Estimates, from a fitted model

Columns: ML-estimated total thermal conductivity [W/m·K]; ML-estimated compression modulus [GPa]; ML-estimated formation enthalpy [eV per atom]; ML-estimated Debye temperature Θ_D [kelvin]
NdSb3Se9, 0.66 34.7 -0.55 188
Mg0.93Be0.07Te, 4.08 40.9 -1.02 205
Sc18TiZn3GeTe12, 1.47 68 -1.13 286
Ca1.008Mg0.984Fe0.0018Sc0.0032Mn0.003C2O6, 5.8 98 -2.40 581
Ta2ZnS6, 3.50 43.1 -1.02 235
Sn0.13Ge0.87Se, 0.79 33.6 -0.30 210
Cs2TlF3, 0.461 21.2 -2.45 141
ZnNiSb, 61 107 -0.26 297
Nb0.762Ge1.4B0.6, 19.9 169 -0.40 454
S3Sn, 2.78 28.4 -0.49 239
Tb4S7, 2.00 89 -2.21 311
MgSiN2In0.0012Yb0.0188O0.03, 19.2 182 -1.42 869
TlPb2Br5, 0.358 18.8 -0.97 115
YCu(WS4)2, 2.78 51 -0.89 250
SbTe, 1.05 38.0 -0.12 172
TlAg9O5, 0.79 66 -0.22 156